Estimated by a model fitted to DFT

HfO2 (space group Pca21), Nb on Hf's site next to P on Hf's site / ML-predicted HSE06 hybrid DFT (remark: shallow levels aren't counted) / E(4-/5-) - E_VBM 5.86 eV
2H-aluminum nitride, Ti-C pair (Ti_Al–C_Al) / ML-predicted HSE06 hybrid DFT (remark: shallow levels aren't counted) / E(+/0) - E_VBM 3.45 eV